C6H12CaO12Se2 (P-1); ML-r²SCAN+rVV10; shear modulus G 12.7 GPa
Hf1 O16 Ti1 U4 (C2/c); ML-r²SCAN+U; shear modulus G 55 GPa
O1 Zr6 (P-31m); ML-r2SCAN meta-GGA; shear modulus G 56 GPa
Ge2 Nd2 Pt1 (I4_1/amd); ML-DFT (PBEsol); shear modulus G 43.2 GPa